KTaO3/LaAl0.75In0.25O3 heterostructure (substrate: LaScO3(001))
functional: an ML model of a dielectric-dependent hybrid with spin–orbit coupling
remark: this method failed a lab check
electron barrier from the first layer into the second: 2.4 eV

Cs2AuSn (space group I-42m), (102) surface
functional: ML-DFT (r2SCAN)
surface energy: 0.1 J/m²

Te2SO7 (space group Pmn21), neutral S vacancy, S-rich
functional: ML-r2SCAN+rVV10
formation energy: 7.9 eV

Sc6SiBi5 (space group C2/m), (10-1) facet
functional: ML-RPBE
adsorption energy of H by RPBE: 0.1 eV

Ba2CrI6 (space group P21/c)
functional: ML-r2SCAN+rVV10
static dielectric constant: 9

YZr4N5 (space group R-3m), (10-14) facet
functional: an ML model of the study of adsorption in HSE06+D4 (starting from r2SCAN's structures)
adsorption energy of H by HSE06+D4: -0.5 eV

Cs2Na3ZnGaSi3O10 (space group P-1), (100) surface
functional: ML-DFT (r2SCAN)
ionization energy: 4.1 eV

amorphous Sn0.74Zn0.16Al0.06Ga0.04O1.79
functional: ML-DFT (r2SCAN)
remark: a learned potential made the glass
static dielectric constant: 14

Zn2GdTaN4 (space group Pmn2_1), (110) facet, from the bulk band edges
functional: ML-hybrid DFT (HSE06)
ionization energy: 5.0 eV

CaAl2Ge2 (space group I4/mmm), (103) surface
functional: ML-DFT (r2SCAN)
surface energy: 0.5 J/m²

Li3Co3(PO4)4 (space group P1), at 300 K
functional: ML-r2SCAN+U
isotopically pure lattice thermal conductivity: 4 W/(m K)

CdSiN2 (space group Pna2_1), point defect Fe_{Si}
functional: an ML model of the study of a defect (r2SCAN, against HSE06's band edges)
remark: further charges may be stable
defect's formation energy in mid-gap, under the growth that favours it: 2.0 eV

solid solution of platinum in rhodium at a temperature of 500 K
functional: ML-DFT (r2SCAN)
free energy of segregation to grain boundaries: -0.2 eV

KLiMgS2 (space group I-4m2)
functional: ML-DFT (r2SCAN)
shear modulus: 18 GPa

La4SnAs2Se (space group P2/m)
functional: ML-r2SCAN+rVV10
plasma frequency: 1.7 eV

CaAuCr (space group P2_1/c)
functional: ML-DFT (r2SCAN)
plasma frequency: 2.1 eV

LaHo2InO6 (space group P2_1/m)
functional: ML-DFT (r2SCAN)
electron effective mass: 0.5 electron masses

Ca2MoO5 (space group Pna21)
functional: ML-r2SCAN+U
shear modulus: 49 GPa

BaTeSe3 (space group Cmcm)
functional: ML-r2SCAN+rVV10
estimated band gap: 0.1 eV

V2Os7C (space group C2), (101) facet
functional: ML-DFT (r2SCAN)
surface energy: 3.1 J/m²

TiO2(110) [P4_2/mnm]/cubic C(111) heterostructure
functional: ML-r2SCAN+rVV10 with HSE06 band edges
valence offset (film less substrate): -1.0 eV

Ti7NbPd8 (space group P6_3/mmc), (10-10) facet
functional: ML-DFT (r2SCAN)
work function: 4.2 eV

Si(100) covered by ZrNi
functional: ML-DFT (r2SCAN)
interface energy: -0.4 J/m²

BiOBr(001)/BAs(110) heterostructure
functional: ML-r2SCAN+rVV10 with HSE06 band edges
valence offset (film less substrate): -2.4 eV